Output of a DFT surrogate for real and hypothetical materials.

We ran ML-HSE06 on C7H7N2NdO8 (P21/m) (remark: 4f levels left out) and found that its estimated bandgap is 4.34 eV.
We ran ML-r2SCAN on KF4 (P1) and found that its estimated bandgap is 2.19 eV.
We ran ML-r2SCAN on Mg3Cd3Sn2P4Se4 (I-4) and found that its ion-clamped dielectric constant (r²SCAN) is 6.98.
When the (02-21) facet of NaTaO3 (sodium tantalate) (R-3c) is calculated with ML-r2SCAN, the γ_surf is 1.26 J/m^2.
When Mo2TeSe3 (P3m1) is calculated with ML-r²SCAN+rVV10, the average LTC at 300 K excluding isotope scattering, from r2SCAN Boltzmann transport calculations is 27.3 W/(m·K).
We ran ML-r²SCAN+U on Na/Mo site exchange in Na3MoF6 (P21/c) (charge: 0) and found that its energy required to interchange two atoms on nearby lattice sites is 1.36 eV.
When H-doped Al at 500 K is calculated with ML-r2SCAN, the free energy of grain boundary segregation is -0.20 eV.
We ran an ML model of a dielectric-dependent hybrid with spin–orbit coupling on the junction between β-Al0.5Ga1.5O3 and β-Al1.5In0.5O3, pseudomorphic on β-Al0.75Ga1.25O3(−201) (remark: this method failed a lab check) and found that its conduction-band edge of β-Al1.5In0.5O3 above that of β-Al0.5Ga1.5O3 is 0.58 eV.
We ran ML-HSE06 on As_S in ScTiSe3S3 (P21/c) (remark: further charges may be stable) and found that its (0/−1) defect level above the top of the valence band is 0.58 eV.
We ran ML-r2SCAN on Ba2Mn2P2Sb (C2/m) and found that its K0 is 43.2 GPa.
We ran ML-r²SCAN+rVV10 on Cmcm HfTe5(010)/P42/mnm TiO2(101) (remark: this method failed a lab check) and found that its work of separation is 0.30 J/m^2.
When the (3 1 0) LaAg(CO3)2 surface (C2/c) is calculated with ML-r2SCAN, the ionization potential is 6.10 eV.
When Gd and Y on each other's sites in Gd7YO12 (I212121) (charge: 0) is calculated with ML-r2SCAN, the energy required to interchange two atoms on nearby lattice sites is -0.03 eV.
We ran ML-r2SCAN on the (1 0 -1) NiHfO3 surface (C2/m) and found that its γ_surf is 0.96 J/m^2.
When a Fm-3m La(111) contact on Pa-3 FeS2(100) is calculated with ML-r²SCAN+rVV10 with HSE06 band edges (remark: this method failed a lab check), the ΦBn is 0.45 eV.
When a-SiO2/a-HfO2 (oxide layer: 50% Pa + 50% W, 3.6×10¹⁴ cations/cm²) is calculated with ML-r2SCAN (remark: a learned potential made the glass; this method failed a lab check; the HfO2 is largely crystalline), the shift in threshold voltage is -0.236 V.